These calculated values have been blurred a little, so none is exact

When the +5 state of Sb in interstitial configuration in TiO2 (space group P42/mnm) (rutile) is calculated with approximate r2SCAN (remark: r2SCAN's barrier changed by -0.58 eV from the smaller supercell to the larger, so it may not be converged in the cell's size), the energy barrier for diffusion (excluding formation) (within the (0 0 1) plane) is 1.3 eV.